Surrogate-model predictions

| crystal | theory | remark | work of separation [J/m²] |
|---|---|---|---|
| P63/mcm Ta5N6(0001) on R-3m SnSb2Te4(0001) | ML-r2SCAN+rVV10 | this method failed a lab check: work of separation | 1.87 |
| Li₃Sb(110)/Ca₃SiO(100) stack | ML-r2SCAN+rVV10 | - | 0.86 |